| formula | space group | theory | result |
|---|---|---|---|
| Ga₂ZnAgBa | #44 | ML-r2SCAN | reflectivity (450 nm) 57 % |
| Bi₁₁Ac₅O₂₄ | #1 | ML-HSE06 | estimated fundamental gap including spin–orbit effects 2.8 eV |